Crystal & Symmetry & Method & Photon energy hν at the 10 per micron onset of direct absorption [eV] \\
\hline
MnHf2(P2O7)3 & P21/c, monoclinic & ML-r2SCAN+U shifted to the HSE06 gap & 7.35 \\